ML-r²SCAN predicts that a (001)-oriented surface of tetragonal Rb₂HgSnS₄ (I4̄2m, tetragonal) has an ionization potential of 4.42 eV.

ML-r²SCAN gives a (010)-oriented surface of orthorhombic distrontium titanate (Sr₂TiO₄) (Pbam, orthorhombic) an ionization potential of 4.06 eV.

ML-r2SCAN+rVV10 gives a (110)-oriented surface of orthorhombic Li₃NbS₄ (Fdd2, orthorhombic) an ionization potential of 6.21 eV.

ML-r²SCAN predicts that the (10-1) surface of Ca4Bi2O9 (P21/c) has an ionization potential of 5.52 eV.

ML-r²SCAN predicts that a (010)-oriented surface of triclinic Li₄SO₅ (P1̄, triclinic) has an ionization potential of 5.91 eV.

ML-r²SCAN gives the (10-11) surface of NaCu3Te2 (R-3m) an ionization potential of 3.97 eV.

ML-r²SCAN predicts that the (010) surface of Na3InS3 (C2/c) has an ionization potential of 4.95 eV.

ML-r2SCAN+rVV10 predicts that a (031)-oriented surface of orthorhombic platinum(IV) selenide (PtSe₂) (Pnma, orthorhombic) has an ionization potential of 5.36 eV.

ML-r²SCAN predicts that a (100)-oriented surface of tetragonal beryllia (BeO) (P4₂/mnm, tetragonal) has an ionization potential of 7.39 eV.

ML-r²SCAN gives a (011̄2)-oriented surface of rhombohedral lead zirconate titanate 50/50 (Pb₂ZrTiO₆) (R3, rhombohedral) an ionization potential of 5.52 eV.

ML-r2SCAN+D4 gives a (001)-oriented surface of tetragonal Ag₂MoS₄ (I4̄2m, tetragonal) an ionization potential of 5.86 eV.

ML-r²SCAN predicts that a (112̄0)-oriented surface of rhombohedral Ba₃LaIrO₆ (R3̄c, rhombohedral) has an ionization potential of 1.87 eV.

ML-r2SCAN+rVV10 predicts that a (110)-oriented surface of orthorhombic CaIn₂TiN₄ (Pmn2₁, orthorhombic) has an ionization potential of 4.29 eV.

ML-r²SCAN gives a (001)-oriented surface of monoclinic C₁₄H₁₆N₂S₂ (P2₁/c, monoclinic) an ionization potential of 5.17 eV.

ML-r²SCAN predicts that a (102̄)-oriented surface of monoclinic MgAl₃GeN₅ (P2₁, monoclinic) has an ionization potential of 5.26 eV.

ML-r2SCAN+rVV10 gives the (100) surface of Na2C2 (I41/acd) an ionization potential of 4.85 eV.

ML-r2SCAN+D4 gives a (001)-oriented surface of monoclinic ScPS₃ (P2₁/m, monoclinic) an ionization potential of 6.24 eV.

ML-r²SCAN gives a (111̄)-oriented surface of monoclinic Cs₂TaSe₃ (C2/m, monoclinic) an ionization potential of 3.10 eV.

ML-r²SCAN gives a (102)-oriented surface of tetragonal LiMg₄V₃O₁₂ (I4̄2d, tetragonal) an ionization potential of 6.85 eV.

ML-r2SCAN+U predicts that a (101̄)-oriented surface of monoclinic BaV₃O₈ (P2₁/m, monoclinic) has an ionization potential of 6.13 eV.

ML-r2SCAN+rVV10 gives a (101̄)-oriented surface of monoclinic ZnZrN₂ (P2₁, monoclinic) an ionization potential of 4.47 eV.

ML-r²SCAN gives a (210)-oriented surface of orthorhombic NaNd(CO₃)₂ (Pmc2₁, orthorhombic) (remark: 4f levels left out) an ionization potential of 6.10 eV.

ML-r²SCAN gives a (0001)-oriented surface of trigonal MnGaIO₆ (P3̄1c, trigonal) an ionization potential of 5.67 eV.

ML-r2SCAN+rVV10 gives a (0001)-oriented surface of hexagonal LiBaAs (P6₃/mmc, hexagonal) an ionization potential of 1.98 eV.

ML-r2SCAN+rVV10 gives a (102)-oriented surface of monoclinic SnNSe (P2₁/c, monoclinic) an ionization potential of 4.81 eV.

ML-r²SCAN predicts that a (101̄)-oriented surface of triclinic Ag₇AuSi₂O₈ (P1, triclinic) has an ionization potential of 5.75 eV.

ML-r²SCAN predicts that a (110)-oriented surface of monoclinic C₅H₄ (Cm, monoclinic) has an ionization potential of 4.98 eV.

ML-r2SCAN+rVV10 predicts that a (121)-oriented surface of orthorhombic lanthanum orthoferrite (LaFeO₃) (Pnma, orthorhombic) has an ionization potential of 5.45 eV.

ML-r²SCAN gives a (112)-oriented surface of orthorhombic ZnPbP₁₄ (Pnma, orthorhombic) an ionization potential of 5.37 eV.

ML-r²SCAN gives a (102̄)-oriented surface of monoclinic As₃N₅ (P2₁/c, monoclinic) an ionization potential of 5.83 eV.

ML-r²SCAN gives a (010)-oriented surface of triclinic C₁₉H₁₄O₃ (P1̄, triclinic) an ionization potential of 5.11 eV.

ML-r2SCAN+U gives a (100)-oriented surface of monoclinic TiVS₄(SK) (P2₁/c, monoclinic) an ionization potential of 5.33 eV.